| formula | space group | case | functional | result |
|---|---|---|---|---|
| Rh$_3$PrP$_2$ | No. 191 | - | ML-r²SCAN | resistivity ρ at 300 K 45.5 μΩ cm |
| Sc$_2$Y$_9$La | No. 123 | - | ML-r²SCAN | ω$_p$ 2.04 eV |
| Cs3Sc8Zr4O8N8 | P3 | (0001) surface | ML-r2SCAN+rVV10 | surface energy 0.14 J m⁻² |
| Mn$_5$N$_6$ | No. 193 | neutral vacancy on the manganese sublattice (V$_{Mn}$), Mn-rich | ML-r²SCAN | formation enthalpy 2.63 eV |